Neither calculated nor measured, every value below is a machine-learned model's estimate of what the named method would find. Some random noise has been added.

Modelling Pt_Si–Vac_Ge in zinc-blende SiGe (F-43m, no. 216, alloy with ordered site occupancy) with ML-HSE06, one finds that the binding energy (positive if they attract) (between neutral defects) is about 2.1 eV.
For the Pt-S pair (Pt_i–S_Ge) in Ge, the ML-HSE06 E_bind (neutral defects, energy released on pairing) is 1.2 eV.
Turning to the Tl(0001)-on-TaC(001) interface carrying 7.1e14 atoms/cm² of oxygen (remark: not checked against measurements), the ML-r²SCAN work of separation after relaxation amounts to 1.6 J m⁻².
The ML-HSE06 data give the pairing energy for neutral pair from neutral constituents (positive means attraction) for the F_Ge-Hf_Ge complex in germanium (Ge) as 2.8 eV.
For the W_i defect attached to the vacancy-centred Ge4V cluster in Si (remark: all defects neutral), the incremental interstitial binding energy expected from ML-HSE06 is 2.87 eV.
ML-r²SCAN | interstitial copper at the Si(111) face beneath a layer of PdTe (remark: an idealized interface) | segregation energy per atom (most stable interface position minus a position inside the semiconductor) | about -1.46 eV
For the Tl(0001)/V-terminated VB2(0001) junction incorporating fluorine at 0.86 monolayer coverage (remark: this method has passed no lab check, and failed one on pairs that react), we find the ML-r2SCAN+rVV10 relaxed interfacial work of separation to be 1.0 J m⁻².
Property: E_b (energy released on pairing) for neutral defects; system: silver at an interstitial site complexed with zinc at an interstitial site in zinc-blende Si0.5Ge0.5 (#216, compositionally ordered alloy); ML-HSE06 value: 0.8 eV.
The defect-pair binding energy (all species neutral, positive for attraction) obtained with ML-HSE06 for 1L-WSe2 containing a single manganese adatom and the O_Se substitutional defect as nearest neighbours is 0.8 eV.
